* Hf3Mg deposited on HfO2: ML-DFT-r2SCAN (remark: a learned potential made the glass) work per unit area to separate the interface without relaxation 2.90 J m⁻²
* ScGe2(010) (Cmcm) contact on Ba2ZnBi2(010) (Ibam): ML-r2SCAN+rVV10 with HSE06 band edges (remark: this method failed a lab check) Schottky barrier Φn 0.26 eV